Formula	Functional	Remark	Valence offset (film less substrate) [eV]
orthorhombic Cd2GeAs4 (001) covered by trigonal MgCl2 (0001)	ML-r2SCAN+rVV10 with HSE06 band edges	-	-4.3
half-Heusler HoAuSn (110) covered by chalcopyrite CuAlTe2 (110)	ML-r2SCAN+rVV10 with HSE06 band edges	4f levels left out	-1.0
rock-salt LiF (100) covered by monoclinic Nb2O5 (100)	ML-r2SCAN+rVV10 with HSE06 band edges	-	1.9
R-3m CaGa2As2(10-14) on C2/m MgMoO4(010)	ML-r2SCAN+rVV10 with HSE06 band edges	-	4.9
orthorhombic YAlO3 (100) covered by monoclinic HfZrO4 (001) [ferroelectric hafnia (100)]	ML-r2SCAN+rVV10 with HSE06 band edges	-	0.2
orthorhombic Bi2TeO5 (100) covered by perovskite CaSnO3 (010)	ML-r2SCAN+rVV10 with HSE06 band edges	-	-1.1
hexagonal LiO (11-20) covered by rhombohedral AlF3 (01-12)	ML-r2SCAN+rVV10 with HSE06 band edges	-	-4.0
Pm-3m Mg3NF3(100) on P42/mnm MgH2(100)	ML-r2SCAN+rVV10 with HSE06 band edges	-	0.1